Estimates, from a fitted model

# ML-estimated lattice constant c [ångströms]; ML-estimated Debye temperature θ_D [K]; ML-estimated thermal conductivity [W/(m K)]; ML-estimated incompressibility [gigapascals]; ML-estimated enthalpy of formation [eV/atom]
Ho10In20Cu9 (No. 129), 6.1 263 27.9 77 -0.46
Pr2Pt7B3 (No. 191), 5.8 285 23.9 191 -0.78
Ge2Pt2Y (No. 139), 10.2 199 15.7 145 -0.9
Er3Co7Ge2 (No. 194), 10.2 329 3.40 134 -0.46
Ga8H6I (R-3m), 11.2 254 2.78 30.1 -0.10
Zn0.54LaGa2Cu0.06 (No. 129), 8.8 310 11.0 72 -0.59
EuNiSn3 (No. 107), 11.0 219 17.7 61 -0.53
Cu0.59Ga0.4312Cr0.1437Ge0.42S2 (No. 122), 12.4 323 1.88 64 -0.64
Ho2RuO2 (No. 139), 10.3 346 11.4 151 -2.5
Dy2NiGa8 (No. 123), 10.6 312 31.6 84 -0.51
AgCuCoF6 (No. 136), 8.3 270 1.75 57 -1.8
LiTlSO4 (P31c), 7.9 247 1.00 25.8 -1.7
LaO0.44F0.56BiSe2 (No. 129), 15.1 200 1.08 61 -1.9
RbAg5Te3 (P42/mnm), 4.88 139 0.190 35.2 -0.34
La2Rh17 (No. 166), 10.1 345 26.5 191 -0.17
Ti2Co12Sn7 (No. 174), 6.2 342 3.07 156 -0.18
CrSmPO (No. 129), 9.1 315 3.88 97 -2.1
PrSCl (P4/nmm), 7.4 284 1.67 67 -2.6
I0.39Os0.61 (No. 194), 12.5 167 10.6 57 0.15
Co3Cl5F12 (No. 167), 15.2 234 1.56 18.0 -1.4
Sr2Ca2CuAs2O2 (No. 139), 19.2 295 2.04 62 -1.9
Lu0.99Eu0.01VO4 (No. 141), 6.4 406 7.8 144 -3.2
Nb2Ge0.29S0.71C (No. 194), 14.2 466 18.8 201 -0.8
Na3CrBr6 (No. 163), 15.6 164 0.79 17.2 -1.5
Na9AlTe6 (No. 87), 7.4 184 0.93 21.0 -1.0
Mn2VNi5Rh2 (P4/mbm), 5.4 400 27.8 180 -0.23
Fe1.86Ni0.87Pd0.27Si0.6P0.4 (No. 82), 5.6 398 8.8 178 -0.36
AgAuSi (No. 194), 8.9 215 27.0 114 -0.02
V2LaP3O12 (No. 176), 10.0 483 3.14 80 -2.9
LiHgPSe4 (No. 82), 10.2 180 0.91 30.5 -0.48
InWN3 (R3c), 15.1 359 10.4 156 -0.17
SrNiSO (No. 186), 9.7 296 3.06 64 -1.8